- non-crystalline Ga–Hf–O–N (33.1 at.% Ga, 6.3 at.% Hf, 56.9 at.% O and 3.6 at.% N): ML-DFT (r2SCAN) (remark: a learned potential made the glass) static relative permittivity 13
- non-crystalline Nb–Si–O (20.4 at.% Nb, 9.6 at.% Si and 70.1 at.% O): ML-DFT (r2SCAN) (remark: a learned potential made the glass) static relative permittivity 14
- amorphous Sn44In38B10Hf8 oxide: ML-DFT (r2SCAN) (remark: a learned potential made the glass) static relative permittivity 15
- non-crystalline Al–Ti–La–O (26.8 at.% Al, 8.8 at.% Ti, 2.7 at.% La and 61.8 at.% O): ML-DFT (r2SCAN) (remark: a learned potential made the glass) static relative permittivity 13
- non-crystalline Ge–Ti–Si–O (15 at.% Ge, 12.3 at.% Ti, 6 at.% Si and 66.7 at.% O): ML-DFT (r2SCAN) (remark: a learned potential made the glass) static relative permittivity 9
- non-crystalline Si–Zn–W–O (19.6 at.% Si, 11.4 at.% Zn, 4.6 at.% W and 64.4 at.% O): ML-DFT (r2SCAN) (remark: a learned potential made the glass) static relative permittivity 6.4
- non-crystalline La–Al–O (24.8 at.% La, 15.2 at.% Al and 60 at.% O): ML-DFT (r2SCAN) (remark: a learned potential made the glass) static relative permittivity 20
- amorphous In36Te24Co24Ga16 oxide: ML-DFT (r2SCAN) (remark: a learned potential made the glass) static relative permittivity 15
- non-crystalline Hf–Ta–La–O (24.3 at.% Hf, 6.8 at.% Ta, 1.3 at.% La and 67.6 at.% O): ML-DFT (r2SCAN) (remark: a learned potential made the glass) static relative permittivity 20
- non-crystalline InSiS (atomic ratio In:Si:S = 15:31:54): ML-DFT (r2SCAN) (remark: a learned potential made the glass) static relative permittivity 10
- amorphous Cu70La14Ba9K7 oxide: ML-DFT (r2SCAN) (remark: a learned potential made the glass) static relative permittivity 14
- non-crystalline Mg–Al–Si–P–O (15 at.% Mg, 11.1 at.% Al, 9.9 at.% Si, 3.6 at.% P and 60.4 at.% O): ML-DFT (r2SCAN) (remark: a learned potential made the glass) static relative permittivity 7.2
- non-crystalline B–Ge–Si–O (22.6 at.% B, 7.4 at.% Ge, 7.1 at.% Si and 62.9 at.% O): ML-DFT (r2SCAN) (remark: a learned potential made the glass) static relative permittivity 3.9
- amorphous Si17As11S72: ML-DFT (r2SCAN) (remark: a learned potential made the glass) static relative permittivity 5.4
- non-crystalline Al–Si–O–N (21.8 at.% Al, 17.2 at.% Si, 48.8 at.% O and 12.2 at.% N): ML-DFT (r2SCAN) (remark: a learned potential made the glass) static relative permittivity 7.3
- non-crystalline In–Sn–W–Si–O (20.8 at.% In, 9 at.% Sn, 2.9 at.% W, 3.2 at.% Si and 64.2 at.% O): ML-DFT (r2SCAN) (remark: a learned potential made the glass) static relative permittivity 15
- non-crystalline Li–Al–O (37.4 at.% Li, 17.6 at.% Al and 45.1 at.% O): ML-DFT (r2SCAN) (remark: a learned potential made the glass) static relative permittivity 8
- amorphous Si91Fe9 oxynitride with 62% N: ML-DFT (r2SCAN) (remark: a learned potential made the glass) static relative permittivity 7.4
- non-crystalline InGeSiSe (atomic ratio In:Ge:Si:Se = 41:10:13:36): ML-DFT (r2SCAN) (remark: a learned potential made the glass) static relative permittivity 23
- amorphous Ge93Si7 oxide: ML-DFT (r2SCAN) (remark: a learned potential made the glass) static relative permittivity 5.5
- non-crystalline SnNH (atomic ratio Sn:N:H = 25:54:21, ρ = 2.112 g/cm³): ML-DFT (r2SCAN) (remark: a learned potential made the glass) static relative permittivity 13
- non-crystalline Hf–Si–Na–O (19.6 at.% Hf, 11.9 at.% Si, 3.5 at.% Na and 64.9 at.% O): ML-DFT (r2SCAN) (remark: a learned potential made the glass) static relative permittivity 11
- non-crystalline Ta–Si–Hf–Ge–O (19.5 at.% Ta, 4.8 at.% Si, 3.3 at.% Hf, 2.4 at.% Ge and 69.9 at.% O): ML-DFT (r2SCAN) (remark: a learned potential made the glass) static relative permittivity 14
- non-crystalline In–Ga–Zr–O (24.7 at.% In, 10.2 at.% Ga, 4.3 at.% Zr and 60.9 at.% O): ML-DFT (r2SCAN) (remark: a learned potential made the glass) static relative permittivity 16